Neural-network predictions for known or invented materials (not first-principles results).

At the ML model of a dielectric-dependent hybrid + SOC level, β-Al1.25Ga0.75O3/β-Al1.5In0.25Ga0.25O3 on β-Al0.5In0.5GaO3(001) (remark: this method failed a lab check) shows a hole barrier from the first layer into the second of 0.12 eV.